Surrogate-model predictions

W occupying one Hf site adjacent to interstitial Cu in monoclinic HfO2 (P21/c) was studied in ML-HSE06, where its binding energy (positive if they attract) (between neutral defects) equals 0.96 eV. The W-on-Ga substitution immediately neighbouring a vacancy left by a missing Ga atom in beta-Ga2O3 (C2/m) was studied in surrogate HSE06, where its complex binding energy for total charge +2 equals 2 eV. An interstitial Fe atom directly beside the Al_Si substitutional defect in α-quartz SiO2 was studied in estimated HSE06, where its binding energy (positive if they attract) (Al_Si(-1) + Fe_i(0) → Al_Si–Fe_i(-1)) equals 0.21 eV. Within surrogate HSE06, the In_Hf substitutional defect adjacent to a vacant Hf site in HfZrO4 (Pc) (an ordered alloy) is found to have a stabilization energy of the pair in In_Hf(-1) + v_Hf(-4) → In_Hf–v_Hf(-5) of -0.43 eV. Within ML-HSE06, nitrogen replacing a silicon atom paired with palladium at a silicon site in diamond cubic Si is found to have a binding energy (positive if they attract) (between neutral defects) of 1.55 eV. Si substituting for C next to Li at an interstitial site in 4H-SiC (P63mc) was studied in estimated HSE06, where its binding energy (positive if they attract) (Si_C(0) + Li_i(+1) → Si_C–Li_i(+1)) equals 0.36 eV. Within surrogate HSE06, the first-neighbour pair formed by the Mn_Al substitutional defect and one C atom in place of a host O atom in alpha-Al2O3 (R-3c) is found to have an energy gain upon C_O(-2) + Mn_Al(-1) → C_O–Mn_Al(-3) of -0.51 eV. A complex of Be on the In site and a Ti atom occupying an In site in zinc-blende InP was studied in estimated HSE06, where its binding energy evaluated at the conduction band's bottom equals 0.01 eV. The nearest-neighbour pair of substitutional Sn on the C site and the Sb-on-C substitution in cubic diamond (C) was studied in ML-estimated HSE06, where its complex binding energy, Sb_C(+1) + Sn_C(0) + h⁺ → Sb_C–Sn_C(+2) equals -3.04 eV. Within ML-estimated HSE06, a complex of Li at a site normally held by Al and one Sr atom in place of a host Al atom at nearest-neighbour separation in 2H-AlN is found to have a binding energy with the Fermi level at the valence band's top of 1.2 eV. Within ML-estimated HSE06, the Al_Si-Na_i pair in β-Si3N4 is found to have a binding energy (positive if they attract) (Al_Si(0) + Na_i(+1) → Al_Si–Na_i(+1)) of 0.17 eV. Ca at a site normally held by Zr adjacent to the Ba-on-Zr substitution in monoclinic ZrO2 (P21/c) was studied in ML-predicted HSE06, where its binding energy (positive if they attract) (Ba_Zr(0) + Ca_Zr(-2) → Ba_Zr–Ca_Zr(-2)) equals 0.92 eV.